Estimates from a network trained on simulations for possibly hypothetical materials:

formula; symmetry; method; result
C₁₆H₂₈N₂O₄; P-4m2; ML-DFT (r2SCAN); r2SCAN high-frequency relative permittivity 2.39
Ag₂CoO₈S₂; P2₁/c; ML-hybrid DFT (HSE06); clamped-ion dielectric permittivity ε(∞) 2.93
CoFeNb₁₀O₂₈; P-1; ML-r2SCAN0; clamped-ion dielectric permittivity ε(∞) 4.87
AlBa₂O₁₆Sr₆V₃; P-1; ML-hybrid DFT (HSE06); clamped-ion dielectric permittivity ε(∞) 4.18
BaO₆Ru₂; Pbam; ML-r2SCAN and HSE06; clamped-ion dielectric permittivity ε(∞) 9.6
VO(OH); Pmn21; ML-HSE06, on the structure from r2SCAN+U; clamped-ion dielectric permittivity ε(∞) 4.79
ordered Zn₀.₈Cd₀.₂Te; R3m; ML-DFT (r2SCAN); clamped-ion dielectric permittivity ε(∞) 7.71
K(As4O6)(BF4); F-43m; ML-DFT (r2SCAN); r2SCAN high-frequency relative permittivity 2.50
HfMnO₆Te; P-31c; ML-hybrid DFT (HSE06); clamped-ion dielectric permittivity ε(∞) 3.76
InHg2GaO4; I-4; ML-DFT (r2SCAN); clamped-ion dielectric permittivity ε(∞) 6.39
Al₂Se₂Te₂Zn; C2; ML-r2SCAN and r2SCAN+rVV10; clamped-ion dielectric permittivity ε(∞) 6.60
Fe₃F₈·2H₂O; P-1; ML-r2SCAN+U and HSE06; clamped-ion dielectric permittivity ε(∞) 2.54
Mg₂O₆SnTi; P2₁/c; ML-HSE06, on the structure from HSEsol; ε∞ (HSE06) 4.13
Cl₂HLa; P6₃/mmc; ML-hybrid DFT (HSE06); clamped-ion dielectric permittivity ε(∞) 3.52
BaScGaSe4; P21/m; ML-hybrid DFT (HSE06); clamped-ion dielectric permittivity ε(∞) 6.12
Na₈O₆Sn; R-3; ML-DFT (r2SCAN); clamped-ion dielectric permittivity ε(∞) 2.94